Properties predicted by machine learning for materials that may not exist

ML-r²SCAN+rVV10 run on Hf0.7Si0.23Al0.07O1.965 glass (remark: a learned potential made the glass) finished: Young's modulus = 126 GPa
ML-r²SCAN+rVV10 run on Hf0.39La0.33Ta0.28O1.975 glass (remark: a learned potential made the glass) finished: Young's modulus = 105 GPa
ML-r²SCAN run on non-crystalline Fe0.8Zr0.07Co0.03Ge0.1 (remark: a learned potential made the glass; the modulus is about 15% above a fully relaxed glass's) finished: Young's modulus = 133 GPa
ML-r²SCAN run on non-crystalline Co0.47Mo0.35B0.18 (remark: a learned potential made the glass; the modulus is about 15% above a fully relaxed glass's) finished: Young's modulus = 193 GPa
ML-r²SCAN run on non-crystalline Fe0.61Co0.2B0.19 (remark: a learned potential made the glass; the modulus is about 15% above a fully relaxed glass's) finished: Young's modulus = 175 GPa
ML-r²SCAN+rVV10 run on Al0.69Sn0.31O1.655 glass (remark: a learned potential made the glass) finished: Young's modulus = 156 GPa
ML-r²SCAN+rVV10 run on In0.22Ag0.07As0.35Se0.36 glass (remark: a learned potential made the glass) finished: Young's modulus = 34.0 GPa
ML-r²SCAN+rVV10 run on Ge0.76Pb0.24O1.76 glass (remark: a learned potential made the glass) finished: Young's modulus = 42.8 GPa